Task: estimate the ML-r²SCAN result for Hf4CuGa (I422, No. 97).
Answer: bulk resistivity at room temperature 79 micro-ohm cm

Q: What does ML-r²SCAN give for Ti8Si2Ni8SnAs (Amm2, No. 38)?
A: The bulk resistivity at room temperature is 137 micro-ohm cm.

Task: estimate the ML-r²SCAN result for CaY2Ag21 (P6/mmm, No. 191).
Answer: bulk resistivity at room temperature 12.3 micro-ohm cm

Q: What does ML-r²SCAN give for NiPt3H2 (Amm2, No. 38)?
A: The bulk resistivity at room temperature is 10.7 micro-ohm cm.

Task: estimate the ML-r²SCAN result for PrHf5Hg2 (Immm, No. 71).
Answer: bulk resistivity at room temperature 65 micro-ohm cm

Task: estimate the ML-PBEsol + spin-orbit coupling result for ZrTe (Pnma).
Answer: bulk resistivity at room temperature 72 micro-ohm cm

Q: What does ML-PBEsol + spin-orbit coupling give for AgZnSb (C2/m)?
A: The bulk resistivity at room temperature is 45.5 micro-ohm cm.

Task: estimate the ML-r²SCAN result for BaTi2Se5 (R3m, No. 160).
Answer: bulk resistivity at room temperature 126 micro-ohm cm

Task: estimate the ML-r²SCAN result for Ti4ZrN5 (I4/m).
Answer: bulk resistivity at room temperature 21.9 micro-ohm cm

Task: estimate the ML-r²SCAN result for Ba3Co2N2 (P21/m, No. 11).
Answer: bulk resistivity at room temperature 62 micro-ohm cm

Task: estimate the ML-r²SCAN result for CaRhSi (P213).
Answer: bulk resistivity at room temperature 41.7 micro-ohm cm

Task: estimate the ML-PBEsol + spin-orbit coupling result for Sr3LaAu6S2 (Pc).
Answer: bulk resistivity at room temperature 61 micro-ohm cm

Task: estimate the ML-GGA-PBEsol result for MnPt5Ge6 (Cmmm, No. 65).
Answer: bulk resistivity at room temperature 36.8 micro-ohm cm

Q: What does ML-r²SCAN give for Ca3LaTm5Mg24Zn4 (P4/mmm, No. 123)?
A: The bulk resistivity at room temperature is 29.5 micro-ohm cm.

Q: What does ML-r²SCAN give for LiPdBi (I4mm, No. 107)?
A: The bulk resistivity at room temperature is 25.1 micro-ohm cm.

Q: What does ML-r²SCAN give for ScZrAs (P4/nmm, No. 129)?
A: The bulk resistivity at room temperature is 35.1 micro-ohm cm.

Q: What does ML-r²SCAN give for Nb7S8 (P-6m2)?
A: The bulk resistivity at room temperature is 157 micro-ohm cm.

Task: estimate the ML-GGA-PBEsol result for La2Dy2Tm4Se4S3 (P-3m1, No. 164).
Answer: bulk resistivity at room temperature 40.5 micro-ohm cm

Task: estimate the ML-r²SCAN result for AgAuSb (F-43m).
Answer: bulk resistivity at room temperature 17.7 micro-ohm cm

Q: What does ML-r²SCAN give for K2SrNdCdGaBi2 (P-1)?
A: The bulk resistivity at room temperature is 113 micro-ohm cm.

Q: What does ML-r²SCAN give for Th2TiIr (P21/m, No. 11)?
A: The bulk resistivity at room temperature is 71 micro-ohm cm.

Q: What does ML-r²SCAN give for Ta8SbSe (P4mm, No. 99)?
A: The bulk resistivity at room temperature is 53 micro-ohm cm.

Task: estimate the ML-r²SCAN result for ScMo2B6 (R-3m).
Answer: bulk resistivity at room temperature 15.8 micro-ohm cm

Task: estimate the ML-PBEsol + spin-orbit coupling result for ZrW2 (C2/m, No. 12).
Answer: bulk resistivity at room temperature 20.0 micro-ohm cm

Q: What does ML-r²SCAN give for W2BiC (P63/mmc, No. 194)?
A: The bulk resistivity at room temperature is 32.5 micro-ohm cm.

Task: estimate the ML-r²SCAN result for ZrIn7CoTe14Pb7 (P4mm, No. 99).
Answer: bulk resistivity at room temperature 118 micro-ohm cm

Task: estimate the ML-r²SCAN result for Ru2Te3 (R-3m).
Answer: bulk resistivity at room temperature 80 micro-ohm cm

Task: estimate the ML-r²SCAN result for Y16Te4Au3CSe2S6 (P1, No. 1).
Answer: bulk resistivity at room temperature 116 micro-ohm cm

Task: estimate the ML-r²SCAN result for La6Sc3Si6Rh4 (P21/m, No. 11).
Answer: bulk resistivity at room temperature 212 micro-ohm cm

Task: estimate the ML-r²SCAN result for Sc2Nb6InCu4Rh2 (I4/mmm, No. 139).
Answer: bulk resistivity at room temperature 54 micro-ohm cm

Task: estimate the ML-GGA-PBEsol result for ScMn4Si2 (Cmmm, No. 65).
Answer: bulk resistivity at room temperature 64 micro-ohm cm

Task: estimate the ML-PBEsol + spin-orbit coupling result for TaNbCuIr2Rh (Imm2, No. 44).
Answer: bulk resistivity at room temperature 24.5 micro-ohm cm